# Approximate values from a learned model for known or invented materials

Compound, Space group, Theory, mh* [m_e]
CsLiAl2Br8, P-3, ML-r²SCAN+U+rVV10, 4